1. tetragonal KCd2AlO4 (space group I-42m): ML-HSE06 estimated band gap 2.74 eV
2. rhombohedral MgSb2(BF4)2F6 (space group R3): ML-G0W0 with spin-orbit coupling estimated band gap 8.78 eV
3. rhombohedral Ir3OsP3Te3S2 (space group R3): ML-HSE06 estimated band gap 1.42 eV
4. orthorhombic YAgSe2 (space group Pnma): ML-DD-RSH-CAM with spin-orbit coupling estimated band gap 2.52 eV
5. La6GeTe5 (space group C2/m): ML-HSE06 estimated band gap 0.00 eV
6. triclinic Sr3TbVPbO9 (space group P-1): ML-G0W0 with spin-orbit coupling (remark: 4f levels left out) estimated band gap 3.50 eV
7. CaPbTeO6 (space group P312): ML-HSE06 estimated band gap 3.31 eV
8. Na3TaO4 (space group C2/m): ML-HSE06 estimated band gap 5.94 eV
9. triclinic C8H8HoNO9 (space group P-1): ML-HSE06 (remark: 4f levels left out) estimated band gap 4.20 eV
10. hexagonal Ta4ScS8 (space group P63/mmc): ML-HSE06 estimated band gap 0.00 eV
11. orthorhombic Cs2LiSb (space group Cmcm): ML-HSE06 estimated band gap 1.48 eV
12. monoclinic Li3ErI6 (space group C2): ML-HSE06 (remark: 4f levels left out) estimated band gap 4.26 eV
13. orthorhombic PrNpTe4 (space group Imm2): ML-HSE06 (remark: 4f levels left out) estimated band gap 0.00 eV
14. hexagonal Zr5Sb3O (space group P63/mcm): ML-HSE06 estimated band gap 0.00 eV
15. cubic Cs2SnHgBr6 (space group Fm-3m): ML-HSE06 estimated band gap 0.72 eV
16. tetragonal La2In6Ga2Sn3Pd4 (space group P-4m2): ML-HSE06 estimated band gap 0.00 eV
17. Ba4BiTeO (space group Cmcm): ML-HSE06 estimated band gap 0.00 eV
18. Ca2Sr4Hf3O10Se2 (space group P3c1): ML-HSE06 estimated band gap 3.22 eV
19. Al2GeSiAs2O12 (space group P-1): ML-HSE06 estimated band gap 4.60 eV
20. orthorhombic NaCaAsO4 (space group Pnma): ML-HSE06 estimated band gap 5.71 eV
21. triclinic Ag2SbAsF12 (space group P-1): ML-GW (G₀W₀@r2SCAN) estimated band gap 5.05 eV
22. Sc5Se4S (space group P63/mmc): ML-HSE06 estimated band gap 0.00 eV
23. monoclinic BiAuSe2O8 (space group C2/m): ML-HSE06 estimated band gap 3.42 eV
24. trigonal Sn3P2S6 (space group P-3): ML-HSE06 estimated band gap 1.13 eV
25. tetragonal AgScSe2 (space group I41/amd): ML-HSE06 estimated band gap 1.00 eV
26. monoclinic Ba3Ca3UPoO12 (space group C2/c): ML-HSE06 estimated band gap 3.18 eV
27. RbLa(CO3)2 (space group C2/c): ML-G0W0 with spin-orbit coupling estimated band gap 7.99 eV
28. Rb2TlAlO4 (space group I-4): ML-HSE06 estimated band gap 3.15 eV
29. orthorhombic Sr2CaO3 (space group Immm): ML-HSE06 estimated band gap 4.82 eV
30. CuMg14MnO16 (space group P4/mmm): ML-HSE06 estimated band gap 1.12 eV
31. SrMg(CO3)2 (space group R-3): ML-HSE06 estimated band gap 6.99 eV
32. RbHf2As3 (space group P63/mmc): ML-HSEsol estimated band gap 0.00 eV